Estimates for ideal, clean interfaces

surrogate r²SCAN+rVV10 gives K(110) (Im-3m)/BiOBr(001) (P4/nmm) (remark: this method failed a lab check: work of separation) a work of separation (WoS) of 0.64 J m⁻².

surrogate r²SCAN+rVV10 predicts that Hf2S(0001) (P63/mmc)/Ti2N(111) (P42/mnm) has a work of separation (WoS) of 3.88 J m⁻².

surrogate r²SCAN+rVV10 gives NiTe2(0001) (P-3m1)/Zr(10-11) (P63/mmc) a work of separation (WoS) of 2.59 J m⁻².

surrogate r²SCAN+rVV10 gives NbAs2(20-1) (C2/m)/Mg(10-10) (P63/mmc) a work of separation (WoS) of 1.98 J m⁻².

surrogate r²SCAN+rVV10 gives TiN(001) on SnO2(101) (rutile structure) (remark: this method failed a lab check: a work of adhesion's change between two substrates) an interfacial cleavage energy of 2.51 J m⁻².

surrogate r²SCAN+rVV10 predicts that Pd4Se(110) (P-421c)/CuAu(101) (P4/mmm) has a work of separation (WoS) of 2.93 J m⁻².

surrogate r²SCAN+rVV10 gives ZrS2(0001) (P-3m1)/V2O5(001) (P21/m) a work of separation (WoS) of 0.21 J m⁻².

surrogate r²SCAN+rVV10 predicts that Pnma Ni2Si(100) on C2/m CoGe(001) has a work of separation (WoS) of 3.94 J m⁻².